Estimated by a model fitted to DFT

Task: estimate the estimated r2SCAN+rVV10 result for Fd-3m La2Hf2O7(110) on F-43m CdSe(110).
Answer: ideal work of separation 0.51 J/m^2

Task: estimate the estimated r2SCAN+rVV10 result for CaMg₂As₂(10-11) [P-3m1] covered by Sb₂Se₃(101) [Pnma].
Answer: ideal work of separation 0.49 J/m^2

Q: What does estimated r2SCAN+rVV10 give for Ni₃S₂(10-11) [R32] covered by MnAl(001) [P4/mmm]?
A: The ideal work of separation is 2.88 J/m^2.

Q: What does estimated r2SCAN+rVV10 give for MnPd(110) [P4/mmm] covered by HgIn(10-14) [R-3m]?
A: The ideal work of separation is 2.25 J/m^2.

Q: What does estimated r2SCAN+rVV10 give for NbAs(101) [I4₁md] covered by MnSb(10-11) [P6₃/mmc]?
A: The ideal work of separation is 2.27 J/m^2.

Task: estimate the estimated r2SCAN+rVV10 result for Cs(110) [Im-3m] covered by Hf₂Si(101) [I4/mcm].
Answer: ideal work of separation 0.7 J/m^2

Task: estimate the estimated r2SCAN+rVV10 result for NdMg₂(111) [Fd-3m] covered by Au(111) [Fm-3m].
Answer: ideal work of separation 2.82 J/m^2

Task: estimate the estimated r2SCAN+rVV10 result for InNbO₄(110) [P2/c] covered by BaCu₄S₃(010) [Cmcm].
Answer: ideal work of separation 1.01 J/m^2

Task: estimate the estimated r2SCAN+rVV10 result for I4mm BaSrTi2O6(100) [perovskite (110)] on Pnma Sb2Se3(100).
Answer: ideal work of separation 0.46 J/m^2

Task: estimate the estimated r2SCAN+rVV10 result for MgCu₂(100) [Fd-3m] covered by Pd₃B(110) [Pnma].
Answer: ideal work of separation 3.38 J/m^2

Q: What does estimated r2SCAN+rVV10 give for Imma NiFe2O4(100) [spinel (110)] on Pnma LaYO3(100)?
A: The ideal work of separation is 2.77 J/m^2.

Q: What does estimated r2SCAN+rVV10 give for Ag₃AsS₄(010) [Pmn2₁] covered by TlSbTe₂(0001) [R-3m]?
A: The ideal work of separation is 0.32 J/m^2.